Estimated by a model fitted to DFT

{"formula": "rock-salt ThGe(100)/cubic ZnS(100) interface", "xc": "estimated r²SCAN+rVV10", "remark": "this method failed a lab check: work of separation", "work of separation [J/m²]": 1.05}